Crystal & Symmetry & System & Theory & Remark & Result \\
\hline
Ca$_3$V$_2$O$_8$ & Cmce & (130) slab & ML-r²SCAN+rVV10 & - & specific surface energy 0.93 J/m² \\
WSe$_2$ & P2$_1$/c & point defect W$_{\mathrm{Se}}$ & ML-HSE06 hybrid DFT & further charges may be stable & (0/-) thermodynamic transition level above the valence band edge 1.01 eV \\
Y3Mg2Ge3 & Cmcm & neutral Ge vacancy, Ge-rich & ML-r2SCAN meta-GGA & - & energy of formation 2.52 eV \\
amorphous indium-antimony-tellurium-selenium (17 at.% In, 58 at.% Sb, 15 at.% Te and 10 at.% Se) & - & - & ML-r²SCAN+rVV10 & a learned potential made the glass & dens. 6.13 g cm⁻³ \\